# Properties predicted by machine learning for materials that may not exist (not calculations)

With ML-r2SCAN+rVV10 with HSE06 band edges, we obtain for the RbHoS₂(101̄4)/Ca₃BN₃(110) heterojunction (remark: 4f levels left out) a valence band offset of RbHoS₂ with respect to Ca₃BN₃ of -1.59 eV.

With ML-r2SCAN+rVV10 with HSE06 band edges, we obtain for the BeO(112̄0)/CuInS₂(110) heterojunction a valence band offset of BeO with respect to CuInS₂ of -3.41 eV.

Calculations on the MoO₃(100)/SnO₂(100) heterojunction with ML-r2SCAN+rVV10 with HSE06 band edges yield a valence band offset of MoO₃ with respect to SnO₂ of -0.82 eV.

With ML-r2SCAN+rVV10 with HSE06 band edges, we obtain for the Xe(100)/4H SiC(112̄0) heterojunction a valence band offset of Xe with respect to SiC of -2.10 eV.

With ML-r2SCAN+rVV10 with HSE06 band edges, we obtain for the CuAlSe₂(110)/PbZrO₃(001) heterojunction a valence band offset of CuAlSe₂ with respect to PbZrO₃ of 1.94 eV.

With ML-r2SCAN+rVV10 with HSE06 band edges, we obtain for the Ba₃In₂O₆(001)/CaSc₂O₄(100) heterojunction a valence band offset of Ba₃In₂O₆ with respect to CaSc₂O₄ of 0.20 eV.

Calculations on P-3m1 Pr2O3(0001) on R-3m Ba3V2O8(0001) with ML-r2SCAN+rVV10 with HSE06 band edges (remark: 4f levels left out) yield a valence band offset of Pr₂O₃ with respect to Ba₃V₂O₈ of 0.95 eV.

Calculations on the Li₃N(112̄0)/BaO(100) heterojunction with ML-r2SCAN+rVV10 with HSE06 band edges yield a valence band offset of Li₃N with respect to BaO of 1.58 eV.

Calculations on I-42d CuAlTe2(001) on R-3c Ga2O3(0001) with ML-r2SCAN+rVV10 with HSE06 band edges yield a valence band offset of CuAlTe₂ with respect to Ga₂O₃ of 1.84 eV.

Calculations on the Ba₄Sb₂O(101)/CuInSe₂(110) heterojunction with ML-r2SCAN+rVV10 with HSE06 band edges yield a valence band offset of Ba₄Sb₂O with respect to CuInSe₂ of 0.59 eV.

Calculations on Pnma SrSnO3(010) on R-3m NaScO2(10-14) with ML-r2SCAN+rVV10 with HSE06 band edges yield a valence band offset of SrSnO₃ with respect to NaScO₂ of -0.24 eV.

With ML-r2SCAN+rVV10 with HSE06 band edges, we obtain for the SiS₂(110)/CuInS₂(110) heterojunction a valence band offset of SiS₂ with respect to CuInS₂ of -1.60 eV.

With ML-r2SCAN+rVV10 with HSE06 band edges, we obtain for I4/mmm Ba2ZrO4(001) on Pbca ZnAs(010) a valence band offset of Ba₂ZrO₄ with respect to ZnAs of -1.95 eV.

With ML-r2SCAN+rVV10 with HSE06 band edges, we obtain for the B₆O(0001)/CaTiO₃(001) heterojunction a valence band offset of B₆O with respect to CaTiO₃ of 1.62 eV.

Calculations on Pnnm CaCl2(100) on P-3m1 SrMg2Bi2(0001) with ML-r2SCAN+rVV10 with HSE06 band edges yield a valence band offset of CaCl₂ with respect to SrMg₂Bi₂ of -4.99 eV.

With ML-r2SCAN+rVV10 with HSE06 band edges, we obtain for the NaYS₂(0001)/InGaO₃(112̄0) heterojunction a valence band offset of NaYS₂ with respect to InGaO₃ of 1.23 eV.